Estimates, from a fitted model

# ML-estimated Knoop hardness [GPa]; ML-estimated melting point [K]; ML-estimated volume per atom [Å³]; ML-estimated modulus of compression [GPa]
HfAl0.93Cu1.07 (Fd-3m, No. 227) | 7.9, 1605, 16.03, 140
Sb0.57Ir0.05Bi1.35Pt0.95 | 4.8, 1104, 24.3, 120
FePtNi | 2.1, 1632, 12.89, 210
Cr5SiB2 | 15, 2058, 10.27, 220
YO6 | 2.7, 636, 14.41, 28
VMgFeAsN | 7.3, 1570, 12.74, 120
Mn5Cl6 | 1.4, 832, 22.0, 25
Mn2.107Co0.043Ir5B2 | 6.8, 1755, 12.32, 260